This document contains no calculations or measurements, only machine-learned estimates of what each named method would give. Some random noise has been added.

ML-predicted r2SCAN+rVV10 puts the relaxed separation work for the Au(001)/TaB(101) boundary decorated with an amount of O equivalent to 1.11 ML (remark: this method has passed no lab check, and failed one on pairs that react) at about 0.44 J/m².
At the ML-predicted r²SCAN level, the relaxed work of separation (cost per unit area of detaching the film, with the impurity on the more favourable face) for the interface between Ga(010) and WSi-terminated W₅Si₃(110) containing a sheet density of 7.0e14 N atoms per cm² (remark: not checked against measurements) is 1.9 J/m².
For Au(111) on La₂O₃(0001) with a sheet density of 1.3e15 H atoms per cm² between them (remark: this method failed a lab check: a work of adhesion's change between two substrates), the relaxed separation work expected from ML-predicted r2SCAN+rVV10 is 0.7 J/m².
According to ML-predicted r²SCAN, the interfacial work of separation (both surfaces relaxed, impurity retained by the one that binds it more strongly) for Ni(111) on polar orthorhombic hafnia-type ZrO₂(100) with a sheet density of 9.1e14 B atoms per cm² between them (remark: not checked against measurements) equals 1.7 J/m².
Entry for β-gallia-type Al₂O₃(100) covered first with 13.0 atoms of C per square nanometre and then with In(101) (remark: not checked against measurements): ML-predicted r²SCAN separation energy per unit area (after relaxation, impurity kept on the side that minimizes the energy) = 0.1 J/m².
In this work, the work of separation (relaxed, with the impurity staying on whichever surface gives the lower energy) for Pd(111) on Ti-terminated TiB₂(0001) with P impurities at 1.3e15 cm⁻² where the two meet (remark: not checked against measurements) at the ML-predicted r²SCAN level is 2.4 J/m².
At the ML-predicted r2SCAN+rVV10 level, the work of separation (relaxed separated slabs minus the joined interface, per unit area, with the impurity on its preferred side) for the Au(111)/SrF₂(111) boundary decorated with an amount of Cl equivalent to 0.15 ML (remark: this method failed a lab check: a work of adhesion's change between two substrates) is 0.49 J/m².
For the Cr(110)/KCl(110) interface with O impurities at 1.3e15 cm⁻² (remark: not checked against measurements), the impurity-modified work of separation expected from ML-predicted r²SCAN is 0.3 J/m².
For the relaxed adhesion energy (work per area to split the interface, minimized over which surface keeps the impurity) of the Sn(100)/HfSi₂(111) stack with 2.6e14 atoms/cm² of H between the layers (remark: not checked against measurements), ML-predicted r²SCAN yields 0.9 J/m².
Property: work of separation; system: an overlayer of Rh(001) on 4H-type SiC(10-10) with a sheet density of 3.2e14 Mg atoms per cm² at the buried interface (remark: this method failed its lab check); ML-predicted r2SCAN+rVV10 value: 3.40 J/m².
For a system consisting of Li(110) on B-terminated TiB₂(0001) with H at an areal density of 3.8 nm^-2 between them (remark: not checked against measurements), the ML-predicted r²SCAN interfacial work of separation is about 3.1 J/m².
Question: For Ni₂Si(210) coated with CuAu(101), with B at a dose of 6.4e14 cm^-2 at the boundary (remark: this method has passed no lab check, and failed one on pairs that react), what is the work of separation (relaxed, with the impurity staying on whichever surface gives the lower energy) in ML-predicted r2SCAN+rVV10? Answer: 2.9 J/m².
The film-substrate work of separation (including relaxation, with the impurity remaining on the surface where it is more stable) obtained with ML-predicted r²SCAN for Sn(100) deposited over O impurities at 9.8e14 cm⁻² on RuSi(110) (remark: not checked against measurements) is 0.3 J/m².
For the relaxed work of adhesion for the Al(111)/SnO₂(110) boundary decorated with 2.3 atoms of B per square nanometre (remark: not checked against measurements), the ML-predicted r²SCAN value is 1.5 J/m².
ML-predicted r²SCAN | Mo(110) deposited over Mg at an areal density of 13.9 nm^-2 on Mo₂N(001) (remark: not checked against measurements) | relaxed work of separation (impurity left on the energetically preferred surface) | about 2.37 J/m²
